Surrogate-model predictions

We ran estimated HSE06 on titanium diffusing interstitially in 3C-SiC in F-43m (+3 charge state) and found that its migration barrier is 2.75 eV.